Learned estimates of DFT results for real and hypothetical materials (not simulated directly):

Crystal & Space group & System & Functional & Remark & Result \\
\hline
orthorhombic Al$_3$SnN & Cmcm, no. 63 & (130)-oriented surface & ML-r2SCAN & - & vacuum work function 4.10 eV \\
monoclinic C$_{10}$H$_5$BrF$_2$N$_2$ & P2$_1$, no. 4 & - & ML-HSE06 & - & estimated VBM–CBM gap 3.87 eV \\
TaNi$_3$ contact on InAs(001) & - & - & ML-r2SCAN with HSE06 band edges & this method failed a lab check & φ$_{Bn}$ -0.31 eV \\
monoclinic Ca$_3$AsP & P2$_1$/c, no. 14 & - & ML-r2SCAN+rVV10 & - & hole effective mass m$_h$* 1.13 mₑ \\
triclinic Li$_5$Mn$_3$In$_2$Se$_6$S$_4$ & P$\bar{1}$, no. 2 & - & ML-r2SCAN & - & hole effective mass m$_h$* 2.16 mₑ \\
orthorhombic Gd$_3$ScMnP$_4$ & Cmmm, no. 65 & - & ML-r2SCAN & - & shear modulus 57 GPa \\
PdSe(001) (P4$_2$/mbc) contacted by Zr$_3$O(11$\bar{2}$3) (R$\bar{3}$c) & - & - & ML-r2SCAN+rVV10 with HSE06 band edges & this method failed a lab check & φ$_{Bn}$ 0.17 eV \\
SrSnO$_3$/K$_{0.5}$Na$_{0.5}$TaO$_3$ heterojunction, strained to SrTiO$_3$ (001) & - & - & an ML model of a dielectric-dependent hybrid + spin-orbit coupling & this method failed a lab check & conduction band offset (K$_{0.5}$Na$_{0.5}$TaO$_3$ relative to SrSnO$_3$) -0.31 eV \\
orthorhombic magnesium aluminate & Imma, no. 74 & (001)-oriented surface & ML-r2SCAN+U & - & ionization energy 8.30 eV \\
MgTi8W7 & I4/mmm & - & ML-r2SCAN & - & mean linear CTE at 300 K 6.6 ppm/°C \\
monoclinic Sr$_2$Mg$_3$O$_5$ & C2/m, no. 12 & - & ML-r2SCAN & - & hole effective mass m$_h$* 1.81 mₑ \\
Nb5Si3 & I4/mcm & (213) surface & ML-r2SCAN & - & vacuum work function 4.10 eV \\
CoAl(110) on a CaTiO$_3$(001) substrate & - & - & ML-r2SCAN+rVV10 & this method failed a lab check & W$_{sep}$ 1.30 J/m^2 \\
Cd2ZnAsI3 & Pm & - & ML-r2SCAN+rVV10 & - & average electron effective mass 0.187 mₑ \\
W$_2$B contact on O-terminated diamond(111) & - & - & ML-r2SCAN & - & interfacial energy per unit area (γ$_{int}$) -3.09 J/m^2 \\
monazite-type strontium selenate & - & - & ML-r2SCAN+rVV10 & - & shear modulus 31.6 GPa \\